# Properties predicted by machine learning for materials that may not exist

compound & theory & electron barrier [eV] \\
\hline
Nb(110) on PbF2(110) (fluorite structure) & ML-r2SCAN+rVV10 with HSE06 band edges & 2.15 \\
Tl(0001)/BeAl$_{2}$O$_{4}$(100) & ML-r2SCAN+rVV10 with HSE06 band edges & 4.76 \\
V(110)/KCl(110) & ML-r2SCAN+rVV10 with HSE06 band edges & 1.32 \\
Pd(111)/BeO(10−10) & ML-r2SCAN+rVV10 with HSE06 band edges & 5.91 \\
Ru(0001)/ThO$_{2}$(110) & ML-r2SCAN+rVV10 with HSE06 band edges & 3.11 \\
Cu3Au(111) on LiYF4(101) (scheelite structure) & ML-r2SCAN+rVV10 with HSE06 band edges & 4.41 \\
Cu(111) on NaTaO3(010) (orthorhombic perovskite structure) & ML-r2SCAN+rVV10 with HSE06 band edges & 0.60 \\
Co(0001)/4H-structured SiC(10−10) & ML-r2SCAN+rVV10 with HSE06 band edges & 1.64 \\
Cu3Au(111) on MgGa2O4(001) (spinel structure) & ML-r2SCAN+rVV10 with HSE06 band edges & 1.78 \\
In(101) on Si2N2O(010) (sinoite structure) & ML-r2SCAN+rVV10 with HSE06 band edges & 4.16 \\
TiAl(101)/MoO$_{3}$(100) & ML-r2SCAN+rVV10 with HSE06 band edges & 0.31 \\
Pb(001) on BaF2(110) (fluorite structure) & ML-r2SCAN+rVV10 with HSE06 band edges & 4.00 \\
Al(001)/LaAlO$_{3}$(11−20) & ML-r2SCAN+rVV10 with HSE06 band edges & 1.05 \\
Cu$_{3}$Au(111)/BaO(001) & ML-r2SCAN+rVV10 with HSE06 band edges & 1.80 \\
Ag(111)/ZnTiO$_{3}$(10−14) & ML-r2SCAN+rVV10 with HSE06 band edges & 1.28 \\
Pt(111) on BaWO4(101) (scheelite structure) & ML-r2SCAN+rVV10 with HSE06 band edges & 3.67 \\
Pt(111)/quartz-structured GeO$_{2}$(0001) & ML-r2SCAN+rVV10 with HSE06 band edges & 1.16 \\
Bi(0001)/polar orthorhombic hafnia-structured ZrO$_{2}$(210) & ML-r2SCAN+rVV10 with HSE06 band edges & 2.22 \\
Pd(111)/YVO$_{4}$(110) & ML-r2SCAN+rVV10 with HSE06 band edges & 0.76 \\
Al$_{3}$Sc(111)/Sc$_{2}$Si$_{2}$O$_{7}$(110) & ML-r2SCAN+rVV10 with HSE06 band edges & 1.51 \\
Au(111) on Y2O3(110) (bixbyite structure) & ML-r2SCAN+rVV10 with HSE06 band edges & 3.31 \\
Pt(111) on KCl(001) (rock salt structure) & ML-r2SCAN+rVV10 with HSE06 band edges & 3.73 \\
AgMg(110) on KBr(001) (rock salt structure) & ML-r2SCAN+rVV10 with HSE06 band edges & 1.99 \\
Al(111) on PbF2(110) (fluorite structure) & ML-r2SCAN+rVV10 with HSE06 band edges & 1.77 \\
Co(0001)/HfGeO$_{4}$(001) & ML-r2SCAN+rVV10 with HSE06 band edges & 2.08 \\
Pd(111)/α-silicon nitride-structured Si$_{3}$N$_{4}$(0001) & ML-r2SCAN+rVV10 with HSE06 band edges & 4.38 \\
Pb(111) on YAlO3(100) (orthorhombic perovskite structure) & ML-r2SCAN+rVV10 with HSE06 band edges & 3.14 \\
Rh(001) on LiYF4(112) (scheelite structure) & ML-r2SCAN+rVV10 with HSE06 band edges & 4.52 \\
W(110)/SnO$_{2}$(101) & ML-r2SCAN+rVV10 with HSE06 band edges & -0.28 \\
AgMg(110)/Sr-terminated SrHfO$_{3}$(010) & ML-r2SCAN+rVV10 with HSE06 band edges & 2.19 \\
Au(111)/Mg-terminated KMgF$_{3}$(001) & ML-r2SCAN+rVV10 with HSE06 band edges & 5.48 \\
Cu3Au(111) on PbF2(111) (fluorite structure) & ML-r2SCAN+rVV10 with HSE06 band edges & 2.41 \\